# Properties predicted by machine learning for known or invented materials

| Crystal | Space group | Functional | Remark | Result |
|---|---|---|---|---|
| Si₀.₈₃Zr₀.₁Sc₀.₀₇O₁.₉₆₅ glass | - | ML-r2SCAN+rVV10 | a learned potential made the glass | mean cationic coordination number ⟨CN⟩ 4.18 |
| rhombohedral Hf₂PN | R3̄m | ML-DFT-r2SCAN | - | vibrational free energy at 298 K 12 meV/atom |